Machine-learning estimates, not calculations

{"formula": "Hf(0001) on ZrSi2(001) (C49 structure)", "xc": "ML-predicted r2SCAN+rVV10", "remark": "this method has passed no lab check, and failed one on pairs that react", "work of separation [J/m²]": 3.86}
{"formula": "hexagonal Nb2AlC (0001)/hexagonal Cd (0001) junction", "xc": "ML-predicted r2SCAN+rVV10", "work of separation [J/m²]": 3.43}
{"formula": "Ca(001) on HfC(110) (rock salt structure)", "xc": "ML-predicted r2SCAN+rVV10", "remark": "this method has passed no lab check, and failed one on pairs that react", "work of separation [J/m²]": 2.72}
{"formula": "Pnma PrScO3(100) on F-43m HfPdSn(110)", "xc": "ML-predicted r2SCAN+rVV10", "work of separation [J/m²]": 1.87}